amorphous Si88Mg12 oxynitride with 6% N by ML-r²SCAN (remark: a learned potential made the glass) → form. energy -2.77 eV/atom
amorphous Ge20Te40Se40 by ML-r²SCAN+D3 (remark: a learned potential made the glass) → form. energy -0.04 eV/atom